# ML estimates

- Bi₂Ta₃S₆ (P6₃/mcm): ML-r²SCAN ω_max 413 cm^-1
- CaMg(AsO4)F (C2/c): ML-r²SCAN ω_max 897 cm^-1
- ordered BiTe₀.₅S₂.₅ (P1): ML-r²SCAN+rVV10 ω_max 376 cm^-1
- Cs₄KPu₃O₁₂ (Immm): ML-r²SCAN ω_max 777 cm^-1
- lithium antimonide (Pbam): ML-r²SCAN ω_max 419 cm^-1
- Sr₂Mg₃ScAl₄ (P4/nmm): ML-r²SCAN ω_max 330 cm^-1
- Ag5ReO6 (C2/m): ML-r²SCAN ω_max 768 cm^-1
- Sr₃TcN₃ (P6₃/m): ML-r²SCAN ω_max 772 cm^-1
- HfFe (R3m): ML-r²SCAN ω_max 266 cm^-1
- Mn9Zn3Cr8Ge12 (P63/mcm): ML-r²SCAN ω_max 306 cm^-1
- Ra₃Cu₂In₂O₅S₂ (I4/mmm): ML-r²SCAN ω_max 661 cm^-1
- cotunnite-type barium hydride: ML-r²SCAN ω_max 1079 cm^-1
- MgMnAs₂Se₄S₂ (C2/m): ML-r²SCAN+rVV10 ω_max 358 cm^-1
- Bi₄As₂S₉ (P2₁/c): ML-r²SCAN+rVV10 ω_max 388 cm^-1
- Ho₂Zn(SO₄)₂(TeO₃)₂ (P1̄): ML-r²SCAN ω_max 1227 cm^-1
- Mg3Se2Cl2 (I213): ML-r²SCAN+rVV10 ω_max 353 cm^-1